Machine-learning estimates, not calculations

1. film of tetragonal Co₂B (211) on tetragonal ZnF₂ (101): estimated r²SCAN+rVV10 (remark: this method failed a lab check: work of separation) work of interfacial separation 1.1 J/m2
2. Pm-3m RuAl(100) on Fm-3m ScB12(100): estimated r²SCAN+rVV10 work of interfacial separation 5.8 J/m2
3. film of cubic PrCd (110) on hexagonal CuScO₂ (112̄0): estimated r²SCAN+rVV10 (remark: this method failed a lab check: work of separation) work of interfacial separation 1.7 J/m2
4. film of cubic YZn (110) on cubic ZrB₁₂ (100): estimated r²SCAN+rVV10 work of interfacial separation 3.7 J/m2